Surrogate-model predictions for possibly hypothetical materials (not calculations):

Formula  Symmetry  Case  Method  Remark  Result
cubic Sm₃La₅O₁₂  Ia3̄d  -  ML-r2SCAN+U  -  mean electron mass 0.65 m_e
hexagonal Ru  P6₃/mmc  dilute limit of Cu doping  ML-DFT (r2SCAN)  -  heat of solution from its element 0.90 eV
orthorhombic RbTa₃O₆(TeO₃)₂  Pbcm  -  ML-DFT (r2SCAN)  -  energy of formation -2.40 eV/atom
monoclinic Mg₅Rh₂  C2/c  Rh/Mg site exchange, charge: 0  ML-DFT (r2SCAN)  -  energy to exchange two nearby atoms 1.76 eV
a-Al-Hf-Zr-La-O-N (cation ratio Al:Hf:Zr:La = 36:27:24:13, N/(N+O) = 0.07)  -  -  ML-DFT (r2SCAN)  a learned potential made the glass  static dielectric constant 17.9
monoclinic Mo₃(OH)F₅  C2/c  -  ML-DFT (r2SCAN)  -  estimated band gap 2.02 eV
a-Si–Sb–Te (11 at.% Si, 31 at.% Sb and 58 at.% Te)  -  -  ML-r2SCAN+D3  a learned potential made the glass  formation energy -0.01 eV/atom
RuW on amorphous HfO2 with 7 O/nm² between them  -  -  ML-DFT (r2SCAN)  a learned potential made the glass  unrelaxed work of separation 2.48 J/m²